Machine-learning estimates, not calculations

Pm-3m TlBr(100) on Pnma CaZrO3(010) was studied in estimated r²SCAN+rVV10, where its interfacial work of separation equals 0.6 J m-2. orthorhombic Cu₃Sn(100)/monoclinic TaTe₂(201̄) was studied in estimated r²SCAN+rVV10, where its interfacial work of separation equals 0.79 J m-2. Within estimated r²SCAN+rVV10, tetragonal FePt(001)/cubic AgSbF₆(110) (remark: this method failed a lab check: work of separation) is found to have an interfacial work of separation of 1.62 J m-2. tetragonal AgInSe₂(110)/tetragonal Cu₂HgSiTe₄(110) was studied in estimated r²SCAN+rVV10, where its interfacial work of separation equals 0.68 J m-2. Pnma TiB(001) on I-42d MgSiAs2(101) was studied in estimated r²SCAN+rVV10 (remark: this method failed a lab check: work of separation), where its interfacial work of separation equals 2.46 J m-2. Within estimated r²SCAN+rVV10, cubic C(110)/chalcopyrite AgAlTe₂(110) is found to have an interfacial work of separation of 1.6 J m-2. Within estimated r²SCAN+rVV10, Im-3m Li(111) on P4/mmm TiAl(101) is found to have an interfacial work of separation of 1.79 J m-2. cubic ThN(100)/cubic LaRu₂(100) was studied in estimated r²SCAN+rVV10, where its interfacial work of separation equals 2.68 J m-2. antifluorite Rh₂P(110)/orthorhombic SrSnO₃(001) was studied in estimated r²SCAN+rVV10 (remark: this method failed a lab check: work of separation), where its interfacial work of separation equals 1.62 J m-2. Within estimated r²SCAN+rVV10, I41/amd Sn(110) on I4/mmm In(001) is found to have an interfacial work of separation of 1.14 J m-2. Pm-3n Nb3Ge(111) on Pm-3n W(111) was studied in estimated r²SCAN+rVV10, where its interfacial work of separation equals 6.16 J m-2. P6/mmm AlB2(10-11) on Fm-3m Ir(111) was studied in estimated r²SCAN+rVV10, where its interfacial work of separation equals 4.17 J m-2.